Q: What does an ML model of a dielectric-dependent hybrid + spin-orbit coupling give for La0.5Bi0.5Al0.5Sc0.5O3/Sr0.5Pb0.5Sn0.5Ti0.5O3 grown on KTaO3(001) (remark: this method failed a lab check)?
A: The hole barrier from the first layer into the second is -0.1 eV.

Q: What does an ML model of a dielectric-dependent hybrid + spin-orbit coupling give for BaSnxTi1−xO3 (x = 0.5)/BaSnO3 grown on SrSnO3(001) (remark: this method failed a lab check)?
A: The hole barrier from the first layer into the second is 0.4 eV.

Q: What does an ML model of a dielectric-dependent hybrid + spin-orbit coupling give for Y0.5Bi0.5ScO3/CaSnO3 on LaScO3(001) (remark: this method failed a lab check)?
A: The hole barrier from the first layer into the second is 1.6 eV.

Task: estimate the ML model of a dielectric-dependent hybrid + spin-orbit coupling result for β-AlxIn1−xGaO3 (x = 0.75)/β-(AlxGa1−x)2O3 (x = 0.375) grown on β-Al1.25In0.25Ga0.5O3(−201) (remark: this method failed a lab check).
Answer: hole barrier from the first layer into the second 0.2 eV

Q: What does an ML model of a dielectric-dependent hybrid + spin-orbit coupling give for La0.5Bi0.5Al0.75Sc0.25O3/BiGaO3 grown on PbGeO3(001) (remark: this method failed a lab check)?
A: The hole barrier from the first layer into the second is -0.6 eV.

Task: estimate the ML model of a dielectric-dependent hybrid + spin-orbit coupling result for β-(AlxGa1−x)2O3 (x = 0.625)/β-Al0.25In0.25Ga1.5O3 grown on β-Ga2O3(001) (remark: this method failed a lab check).
Answer: hole barrier from the first layer into the second -0.2 eV

Q: What does an ML model of a dielectric-dependent hybrid + spin-orbit coupling give for Ba0.5Pb0.5Hf0.5Ti0.5O3/PbTixGe1−xO3 (x = 0.25) grown on LaAl0.25Sc0.75O3(001) (remark: this method failed a lab check)?
A: The hole barrier from the first layer into the second is -0.3 eV.

Q: What does an ML model of a dielectric-dependent hybrid + spin-orbit coupling give for CaTiO3/BiAl0.5Ga0.5O3 on NaNbO3(001) (remark: this method failed a lab check)?
A: The hole barrier from the first layer into the second is -0.8 eV.

Task: estimate the ML model of a dielectric-dependent hybrid + spin-orbit coupling result for KTaO3/Ba0.5Pb0.5Zr0.5Sn0.5O3 grown on SrTiO3(001) (remark: this method failed a lab check).
Answer: hole barrier from the first layer into the second -0.7 eV

Task: estimate the ML model of a dielectric-dependent hybrid + spin-orbit coupling result for SrSnO3/PbHfO3 on Sr0.5Pb0.5Sn0.75Ti0.25O3(001) (remark: this method failed a lab check).
Answer: hole barrier from the first layer into the second -1.5 eV

Q: What does an ML model of a dielectric-dependent hybrid + spin-orbit coupling give for BiAlxLu1−xO3 (x = 0.5)/NaTaO3 grown on SrTiO3(001) (remark: this method failed a lab check)?
A: The hole barrier from the first layer into the second is 0.9 eV.

Task: estimate the ML model of a dielectric-dependent hybrid + spin-orbit coupling result for K0.5Na0.5NbO3/BiLuO3 on KTa0.5Sb0.5O3(001) (remark: this method failed a lab check).
Answer: hole barrier from the first layer into the second -1.0 eV

Q: What does an ML model of a dielectric-dependent hybrid + spin-orbit coupling give for CaxPb1−xHfO3 (x = 0.5)/PbTiO3 grown on BiIn0.75Lu0.25O3(001) (remark: this method failed a lab check)?
A: The hole barrier from the first layer into the second is -0.1 eV.

Q: What does an ML model of a dielectric-dependent hybrid + spin-orbit coupling give for β-(AlxGa1−x)2O3 (x = 0.375)/β-Al1.5In0.25Ga0.25O3 grown on β-AlGaO3(−201) (remark: this method failed a lab check)?
A: The hole barrier from the first layer into the second is 0.0 eV.

Task: estimate the ML model of a dielectric-dependent hybrid + spin-orbit coupling result for PbHfxSn1−xO3 (x = 0.25)/LaAlxLu1−xO3 (x = 0.5) grown on PbHf0.75Sn0.25O3(001) (remark: this method failed a lab check).
Answer: hole barrier from the first layer into the second 0.3 eV

Q: What does an ML model of a dielectric-dependent hybrid + spin-orbit coupling give for Sr0.5Pb0.5SnO3/NaNbO3 on BaTi0.75Ge0.25O3(001) (remark: this method failed a lab check)?
A: The hole barrier from the first layer into the second is 0.5 eV.